Predictions of a model fitted to DFT for real and hypothetical materials (not simulated directly)

formula; symmetry; method; lightness in the CIE L*a*b* color space
CoPdGa2 intermetallic; P2_1, #4; ML-r2SCAN; 77.7